Estimated by a model fitted to DFT

crystal & symmetry & system & method & result \\
\hline
wurtzite AlN & P63mc & C occupying one N site immediately neighbouring the W_Al substitutional defect & surrogate HSE06 & pair binding energy at total charge -1 0.58 eV \\
β-Si3N4 & - & potassium interstitial beside carbon substituting for silicon & ML-HSE06 & fixed-charge binding energy (q = 0) 1.94 eV \\
β-Ga2O3 & - & nearest-neighbor pair of a Ni atom at an interstitial site and a Ti atom occupying a Ga site & ML-estimated HSE06 & binding energy (Fermi level at the host's own trapped hole's level) -0.86 eV \\
α-quartz SiO2 & - & Al on Si's site next to interstitial O & ML-predicted HSE06 & binding energy (positive if they attract) (Fermi level at the valence band's top) 1.77 eV \\
monoclinic ZrO2 & - & Ca_Zr-Co_i pair & estimated HSE06 & energy gain upon Ca_Zr(-2) + Co_i(+3) → Ca_Zr–Co_i(+1) 1.84 eV \\
diamond-cubic Ge & - & Zn on Ge's site next to interstitial O & ML-estimated HSE06 & binding energy (attraction positive) for Zn_Ge(-2) + O_i(0) + h⁺ → Zn_Ge–O_i(-1) 0.13 eV \\
monoclinic HfO2 & P21/c & Br on the O site next to a F interstitial & ML-predicted HSE06 & charge-neutral pair binding energy 4.8 eV \\
rhombohedral LaAlO3 & R-3c & nearest-neighbor pair of a N_O substitution and a lutetium atom occupying a lanthanum site & ML-estimated HSE06 & binding energy of the pair in charge state -1 0.07 eV \\
alpha-Al2O3 & R-3c & complex of the O_i defect and substitutional C on the O site at nearest-neighbour separation & ML-predicted HSE06 & binding energy (positive if they attract) (between neutral defects) 3.3 eV \\
zinc-blende SiGe & - & nearest-neighbor pair of a Li interstitial and a B atom occupying a Si site, an ordered alloy & ML-HSE06 & binding energy when E_F lies at the valence band's top 0.36 eV \\
C & Fd-3m & Be on C's site next to Sb on C's site & surrogate HSE06 & fixed-charge binding energy (q = 0) 2.85 eV \\
bixbyite In2O3 & - & complex of a Hf_In substitution and a K_i interstitial & ML-predicted HSE06 & pair binding energy at total charge +2 -0.29 eV \\
molybdenite (MoS2) & P63/mmc & nearest-neighbor pair of Mn on the Mo site and a K atom occupying a Mo site & ML-HSE06 & reaction energy gain for K_Mo(-1) + Mn_Mo(+1) → K_Mo–Mn_Mo(0) 1.07 eV \\
zinc-blende ZnS & - & nearest-neighbour configuration of an interstitial Na atom and C on the Zn sublattice & surrogate HSE06 & neutral binding energy 1.59 eV \\
zinc-blende ZnTe & - & substitutional Si on the Zn sublattice next to a Cl interstitial & ML-HSE06 & binding energy in the neutral charge state 1.26 eV \\
α-SnO & P4/nmm & As on Sn's site next to interstitial C & ML-estimated HSE06 & binding energy evaluated at the valence band's top 0.59 eV \\
wurtzite GaN & - & P on N's site next to interstitial Co & estimated HSE06 & defect-pair binding energy for P_N(+1) + Co_i(+2) → P_N–Co_i(+3) 0.46 eV \\
h-BN & - & Be on the B site next to the vanadium interstitial & ML-HSE06 & binding energy E$_b$ for neutral defects (energy released on pairing) 5.35 eV \\
CaF2 & Fm-3m & In on the Ca site paired with Lu on the Ca site & ML-HSE06 & pair binding energy at total charge -1 0.39 eV \\
InGaZnO4 & P2/m & Al on In's site next to Be on Ga's site, an ordered alloy & ML-predicted HSE06 & binding energy (positive if they attract) (Al_In(0) + Be_Ga(+1) → Al_In–Be_Ga(+1)) 0.15 eV \\
4H-SiC & - & single H interstitial as a nearest neighbour of Cu substituting for C & ML-predicted HSE06 & complex binding energy, Cu_C(0) + H_i(+1) → Cu_C–H_i(+1) 1.39 eV \\
HfZrO4 & Pc & interstitial chromium beside phosphorus at an oxygen site, an ordered alloy & ML-estimated HSE06 & binding energy in the neutral charge state 2.24 eV \\
zinc-blende InP & - & nearest-neighbor pair of substitutional nitrogen on the phosphorus sublattice and chlorine on the phosphorus site & ML-HSE06 & binding energy associated with Cl_P(+1) + N_P(0) → Cl_P–N_P(+1) 0.17 eV \\
zinc-blende ZnSe & - & Li on Zn's site next to Te on Se's site & ML-HSE06 & defect-pair binding energy for Li_Zn(-1) + Te_Se(+2) → Li_Zn–Te_Se(+1) 1.18 eV \\
zinc-blende AlAs & - & Zr_Al substitutional defect immediately neighbouring a vacant As site & surrogate HSE06 & pair binding energy (Zr_Al(-1) + v_As(-1) → Zr_Al–v_As(-2)) 1.51 eV \\
diamond cubic Si & Fd-3m & interstitial N atom adjacent to interstitial Si & surrogate HSE06 & neutral-state association energy 3.02 eV \\
zinc-blende GaSb & - & extra Ga atom between lattice sites and Y substituting for Ga on neighbouring sites & ML-estimated HSE06 & binding energy (positive if they attract) (Fermi level at mid-gap) 0.26 eV \\
quartz-type GeO2 & - & Fe_Ge-I_O complex & estimated HSE06 & pair binding energy for a Fermi level at mid-gap 1.36 eV \\
rutile SnO2 & P42/mnm & Al_Sn substitution next to substitutional Mg on the Sn sublattice & ML-HSE06 & Fermi-level-dependent binding energy at the valence band's top 0.74 eV \\
2H-WS2 & - & interstitial Li next to interstitial N & ML-predicted HSE06 & complex binding energy, Li_i(+1) + N_i(-1) → Li_i–N_i(0) 1.17 eV \\
wurtzite ZnO & - & S occupying one O site as a nearest neighbour of As occupying one Zn site & ML-predicted HSE06 & binding energy for E_F pinned at mid-gap 0.13 eV \\
hexagonal La2O3 & - & Te substituting for O next to substitutional Mg on the La site & surrogate HSE06 & binding energy (positive if they attract) (Mg_La(+1) + Te_O(+6) → Mg_La–Te_O(+7)) 2.45 eV \\